Machine-learning estimates for materials that may not exist

| crystal | symmetry | theory | result |
|---|---|---|---|
| ordered Sr₀.₂Ca₀.₈Zn | P4/mmm | ML-r2SCAN, quasi-harmonic to first order | mean linear thermal expansion coefficient at 300 K from r2SCAN 20.3 ppm/°C |
| vanadium diboride | P6/mmm | ML-r2SCAN, quasi-harmonic to first order | mean linear thermal expansion coefficient at 300 K from r2SCAN 6.0 ppm/°C |
| Ag2ZnSiSe4 | I-4 | ML-r2SCAN, quasi-harmonic to first order | mean linear thermal expansion coefficient at 300 K from r2SCAN 7.5 ppm/°C |
| YFe₂Si₂ | I4/mmm | ML-r2SCAN, quasi-harmonic to first order | mean linear thermal expansion coefficient at 300 K from r2SCAN 8.6 ppm/°C |
| Hf₂Te₈Pt₅Au₂ | C2/m | ML-DFT-r2SCAN | direction-averaged coefficient of linear thermal expansion (CLTE) at 300 K 9.7 ppm/°C |
| Ba₂SiGeO₆ | P2₁/c | ML-r2SCAN, quasi-harmonic to first order | mean linear thermal expansion coefficient at 300 K from r2SCAN 12.6 ppm/°C |
| TiIn₇ | Im3̄m | ML-DFT-r2SCAN | direction-averaged coefficient of linear thermal expansion (CLTE) at 300 K 18.3 ppm/°C |
| Sr₂Zn₅Ga₃ | P4mm | ML-r2SCAN, quasi-harmonic to first order | mean linear thermal expansion coefficient at 300 K from r2SCAN 19.4 ppm/°C |
| IrBi₂Na₂O₄Se₂ | I4/mmm | ML-r2SCAN+rVV10 | direction-averaged coefficient of linear thermal expansion (CLTE) at 300 K 16.5 ppm/°C |
| Si₂B₃ | Cmcm | ML-DFT-r2SCAN | direction-averaged coefficient of linear thermal expansion (CLTE) at 300 K 4.5 ppm/°C |
| C13H13NO | P-1 | ML-r2SCAN+rVV10, quasi-harmonic to first order | mean linear thermal expansion coefficient at 300 K from r2SCAN 22.3 ppm/°C |
| Al₂Si₂Se₇ | C2 | ML-r2SCAN, quasi-harmonic to first order | mean linear thermal expansion coefficient at 300 K from r2SCAN 9.6 ppm/°C |
| ScAl₂Si₄Ir₆Pd₃ | I4mm | ML-r2SCAN+rVV10, quasi-harmonic to first order | mean linear thermal expansion coefficient at 300 K from r2SCAN 7.5 ppm/°C |
| Mg₄Zn₄Te₇S | C2/m | ML-DFT-r2SCAN | direction-averaged coefficient of linear thermal expansion (CLTE) at 300 K 7.3 ppm/°C |
| Ni5Cu7 | P-3m1 | ML-r2SCAN, quasi-harmonic to first order | mean linear thermal expansion coefficient at 300 K from r2SCAN 13.0 ppm/°C |
| Mn₂Ge | P3̄m1 | ML-DFT-r2SCAN | direction-averaged coefficient of linear thermal expansion (CLTE) at 300 K 20.3 ppm/°C |